Machine-learning estimates for real and hypothetical materials:

When Mg6Co2CuGePd6Pt2 (Pc) is calculated with ML-r²SCAN, the binding energy per atom relative to free atoms (SOC included) is 3.96 eV atom⁻¹.

We ran ML-r²SCAN on Ca2CoH5 (I4mm) and found that its binding energy per atom relative to free atoms (SOC included) is 3.14 eV atom⁻¹.

When Sr2Os2Ga2B (C2/m) is calculated with ML-r²SCAN, the binding energy per atom relative to free atoms (SOC included) is 4.69 eV atom⁻¹.

We ran ML-r²SCAN+rVV10 on Li<sub>2</sub>CdSnSe<sub>2</sub>O<sub>2</sub> (C2, #5) and found that its binding energy per atom relative to free atoms (SOC included) is 3.69 eV atom⁻¹.